| Compound | Symmetry | System | Method | Remark | Result |
|---|---|---|---|---|---|
| Sn0.42Ga0.34Zn0.24O1.59 glass | - | - | ML-r2SCAN | a learned potential made the glass | εs 13.7 |
| AlPt/amorphous Al2O3, with 2 interfacial O atoms per nm² | - | - | ML-r2SCAN | a learned potential made the glass; this method failed a lab check | effective work function of the metal on the dielectric 4.54 eV |
| NaLi6Y3Ag2Sb6 | P21 | - | ML-r2SCAN | without LO-TO splitting | highest-frequency Γ mode without LO–TO splitting 350 cm-1 |
| MgSc2PtO6 | R3, #146 | Sc-on-Pt antisite (Sc_Pt) | ML-HSE06 | further charges may be stable | acceptor level (0/−) above Ev 0.45 eV |
| N2Mg23Hg8Te31 | Pm, #6 | - | ML-HSEsol | - | predicted E_gap 1.17 eV |
| GdMnN4 | Pbam, #55 | - | ML-HSE06 | - | predicted E_gap 0.00 eV |
| NaP2O4(AsO4) | P2_1/c, #14 | - | ML-G0W0 with spin-orbit coupling | - | predicted E_gap 7.67 eV |
| calcium carbonate (CaCO3) | P-1, #2 | - | ML-r2SCAN | - | r2SCAN-calculated ε_inf 2.70 |